a-Hf29.4Y4.8O65.9 by ML-r²SCAN+rVV10 (remark: a learned potential made the glass) => density 8.9 g/cc
CoZrSi amorphous alloy (atomic ratio Co:Zr:Si = 57:17:26) by ML-r²SCAN (remark: a learned potential made the glass) => density 7.3 g/cc
a-SnGeSeS (atomic ratio Sn:Ge:Se:S = 3:11:41:45) by ML-r²SCAN+rVV10 (remark: a learned potential made the glass) => density 3.3 g/cc
a-GeSeS (atomic ratio Ge:Se:S = 25:60:15) by ML-r²SCAN+rVV10 (remark: a learned potential made the glass) => density 3.8 g/cc
a-W20.2Sn5.3Si1.1O73.4 by ML-r²SCAN+rVV10 (remark: a learned potential made the glass) => density 5.5 g/cc
amorphous Si37Al25Li24B14 oxide by ML-r²SCAN+rVV10 (remark: a learned potential made the glass) => density 2.4 g/cc
a-Zr19.5Bi12.3Al4.3O63.9 by ML-r²SCAN+rVV10 (remark: a learned potential made the glass) => density 6.5 g/cc
amorphous Y12Sb4Te84 by ML-r²SCAN+rVV10 (remark: a learned potential made the glass) => density 5.6 g/cc
FeSiP amorphous alloy (atomic ratio Fe:Si:P = 75:5:20) by ML-r²SCAN (remark: a learned potential made the glass) => density 7.0 g/cc
amorphous Fe45Ni36B11Ta8 by ML-r²SCAN (remark: a learned potential made the glass) => density 9.1 g/cc
amorphous Sb49Te27S24 by ML-r²SCAN+rVV10 (remark: a learned potential made the glass) => density 5.3 g/cc
amorphous Pt51La49 oxide by ML-r²SCAN+rVV10 (remark: a learned potential made the glass) => density 7.2 g/cc
a-In24.7Zn9.3Hf6.5O59.4 by ML-r²SCAN+rVV10 (remark: a learned potential made the glass) => density 7.1 g/cc
a-Hf31.1La2.7O66.2 by ML-r²SCAN+rVV10 (remark: a learned potential made the glass) => density 9.2 g/cc
a-Hf28.1Y3.5Sr3.5O64.9 by ML-r²SCAN+rVV10 (remark: a learned potential made the glass) => density 8.5 g/cc
a-Zn25.9In9.6Hf6.6Al1.8O56.1 by ML-r²SCAN+rVV10 (remark: a learned potential made the glass) => density 6.6 g/cc